Properties predicted by machine learning for materials that may not exist (not simulated directly).

Calculations on the GaAlLu2O6 (10-14) surface (R-3) with ML-r2SCAN yield an ionization energy of 6.59 eV.

With ML-r2SCAN, we obtain for the Co2CuPN4 (211) surface (I-42m) an ionization energy of 4.96 eV.